Properties predicted by machine learning for known or invented materials (not first-principles results).

When interstitial H in Sb2Te3 (R-3m) (in the growth that favours it most) is calculated with ML-r2SCAN+rVV10 with HSE06 band edges (remark: further charges may be stable), the defect formation enthalpy with the Fermi energy at midgap is 1.67 eV.
We ran an ML model of the study of a defect (r2SCAN, against HSE06's band edges, with one trapped carrier's self-interaction removed) on N in an interstitial position in Bi7Pa3O18 (P1) (remark: further charges may be stable) and found that its formation energy of the defect with the Fermi level at mid-gap, under growth conditions that favour it is 3.89 eV.
We ran ML-r2SCAN with HSE06 band edges on Ho replacing Ba in Ba7Hf(BO3)6 (R-3) (at the chemical potential limit most favorable to the defect) (remark: further charges may be stable) and found that its defect formation enthalpy with the Fermi energy at midgap is -0.50 eV.
We ran ML-r2SCAN with HSE06 band edges on S on In's site in Pb2InPaS6 (P21/c) (in the growth that favours it most) (remark: further charges may be stable) and found that its defect formation enthalpy with the Fermi energy at midgap is 1.29 eV.
We ran ML-r2SCAN+rVV10 with HSE06 band edges on S on the Zn site in Zn4SSe3 (P-43m) (at the chemical potential limit most favorable to the defect) (remark: further charges may be stable) and found that its defect formation enthalpy with the Fermi energy at midgap is 2.49 eV.
We ran ML-r2SCAN with HSE06 band edges on Li on Cd's site in MgCdSi2P4 (I-4) (in the growth that favours it most) (remark: further charges may be stable) and found that its defect formation enthalpy with the Fermi energy at midgap is 0.47 eV.
When Cu in an interstitial position in InAlN2 (Pmc21) is calculated with an ML model of the study of a defect (r2SCAN, against HSE06's band edges) (remark: further charges may be stable), the formation energy of the defect with the Fermi level at mid-gap, under growth conditions that favour it is 2.85 eV.
We ran ML-r2SCAN with HSE06 band edges on Zr replacing Dy in double perovskite Sr2DyNbO6 (at the chemical potential limit most favorable to the defect) (remark: further charges may be stable) and found that its defect formation enthalpy with the Fermi energy at midgap is -1.70 eV.